crystal  method  E_c − E_F at the interface [eV]
Ta3N5(110)–K(110) interface  ML-r2SCAN+rVV10 with HSE06 band edges  -0.06
GaN(11−20)–Mo(110) interface  ML-r2SCAN+rVV10 with HSE06 band edges  1.01
Ta3N5(110)–Ti(0001) interface  ML-r2SCAN+rVV10 with HSE06 band edges  0.25
Re(0001) on LaGaO3(100) (orthorhombic perovskite structure)  ML-r2SCAN+rVV10 with HSE06 band edges  1.90
Zr-ended CaZrO3(010)–Rh(111) interface  ML-r2SCAN+rVV10 with HSE06 band edges  2.71
In(101) on Y2SiO5(−111) (X2 oxyorthosilicate structure)  ML-r2SCAN+rVV10 with HSE06 band edges  2.60
AlF3(01−12)–Cu(001) interface  ML-r2SCAN+rVV10 with HSE06 band edges  1.95
Sr-ended SrHfO3(010)–CuZn(110) interface  ML-r2SCAN+rVV10 with HSE06 band edges  2.71
Sn(100) on MgF2(110) (rutile structure)  ML-r2SCAN+rVV10 with HSE06 band edges  2.65
MgO(110)–Ni(111) interface  ML-r2SCAN+rVV10 with HSE06 band edges  3.17
CaF2(110)–Ba(110) interface  ML-r2SCAN+rVV10 with HSE06 band edges  1.69
Pd(001) on ScN(001) (rock salt structure)  ML-r2SCAN+rVV10 with HSE06 band edges  0.22
rutile-structured TiO2(110)–NiAl(110) interface  ML-r2SCAN+rVV10 with HSE06 band edges  0.35
Ce(111) on YF3(001) (β-YF3 structure)  ML-r2SCAN+rVV10 with HSE06 band edges  2.81
MgGa2O4(001)–Pt(111) interface  ML-r2SCAN+rVV10 with HSE06 band edges  2.35
InTaO4(−111)–Cu3Au(111) interface  ML-r2SCAN+rVV10 with HSE06 band edges  2.16
LaOCl(001)–RuAl(110) interface  ML-r2SCAN+rVV10 with HSE06 band edges  1.74
Mg(0001) on LaOCl(001) (matlockite structure)  ML-r2SCAN+rVV10 with HSE06 band edges  1.26
α-cristobalite-structured SiO2(001)–Ti(0001) interface  ML-r2SCAN+rVV10 with HSE06 band edges  2.71
Tl(0001) on LiTaO3(10−10) (lithium niobate structure)  ML-r2SCAN+rVV10 with HSE06 band edges  1.06
anatase-structured TiO2(001)–Pb(111) interface  ML-r2SCAN+rVV10 with HSE06 band edges  0.08
Sn(100) on Zr-ended SrZrO3(010) (orthorhombic perovskite structure)  ML-r2SCAN+rVV10 with HSE06 band edges  1.74
NaTaO3(001)–Re(0001) interface  ML-r2SCAN+rVV10 with HSE06 band edges  0.32
AlF3(10−10)–Zr(0001) interface  ML-r2SCAN+rVV10 with HSE06 band edges  3.14
Pb-ended PbTiO3(100)–TiAl(101) interface  ML-r2SCAN+rVV10 with HSE06 band edges  0.59
CaTiO3(100)–Ir(001) interface  ML-r2SCAN+rVV10 with HSE06 band edges  0.52
α-cristobalite-structured SiO2(101)–TiAl(101) interface  ML-r2SCAN+rVV10 with HSE06 band edges  3.28
Sr(111) on Al2O3(100) (β-gallia structure)  ML-r2SCAN+rVV10 with HSE06 band edges  1.06
PbF2(111)–Sn(100) interface  ML-r2SCAN+rVV10 with HSE06 band edges  2.12
MgO(001)–Mo(110) interface  ML-r2SCAN+rVV10 with HSE06 band edges  3.05
LiF(110)–Na(110) interface  ML-r2SCAN+rVV10 with HSE06 band edges  4.33
MgTiO3(10−14)–Rh(111) interface  ML-r2SCAN+rVV10 with HSE06 band edges  1.54